- I41/amd Sn(101) on P21/m Ir4Si5(001): ML-r2SCAN+rVV10 (remark: this method failed a lab check) interfacial work of separation 1.99 J/m2
- rhombohedral BiAlO<sub>3</sub>(11-20) on a palmierite-type barium orthovanadate (01-15) substrate: ML-r2SCAN+rVV10 (remark: this method failed a lab check) interfacial work of separation 1.63 J/m2
- rock-salt terbium nitride (100) on a rhombohedral alumina(01-12) substrate, fit 3: ML-r2SCAN+rVV10 (remark: this method failed a lab check) interfacial work of separation 1.42 J/m2
- Pnma GeS(100) on P63/mmc WS2(0001): ML-r2SCAN+rVV10 (remark: this method failed a lab check) interfacial work of separation 0.34 J/m2